# Values estimated by a neural network

[ML-r²SCAN] ZrAlNi4Pb3 (space group I-4m2): B0 = 87 GPa
[ML-r²SCAN] Ag2MoC (space group Pmmn): B0 = 154 GPa
[ML-r²SCAN] Gd3RuIn3Ge2 (space group P-62m): B0 = 86 GPa
[ML-r²SCAN] Ca2AlAg2BF12 (space group P-1): B0 = 53 GPa
[ML-r2SCAN+rVV10] Na3AlTe3 (space group Cc): B0 = 20 GPa
[ML-r2SCAN+rVV10] NiH6C4O6 (space group P21/c): B0 = 31 GPa
[ML-r2SCAN+rVV10] CsAgSiAs2 (space group Cmme): B0 = 30 GPa
[ML-r²SCAN] Hf24Mn16CoRh7 (space group P4/mmm): B0 = 166 GPa
[ML-r²SCAN] MgFeRuSi (space group F-43m): B0 = 156 GPa
[ML-r²SCAN] TlAu3Bi6 (space group R-3m): B0 = 47 GPa
[ML-r²SCAN] Mg4Mn3Co4RuO24 (space group Imm2): B0 = 145 GPa
[ML-r²SCAN] CaTi2O5 (space group Pbam): B0 = 146 GPa
[ML-r2SCAN+rVV10] In2TaF8 (space group P-1): B0 = 27 GPa
[ML-r²SCAN] CaAg2Zn2 (space group I4/mmm): B0 = 64 GPa
[ML-r²SCAN] Cr2RhC (space group P63/mmc): B0 = 200 GPa
[ML-r2SCAN+rVV10] C4H10Te2AmN2 (space group C2/c): B0 = 16 GPa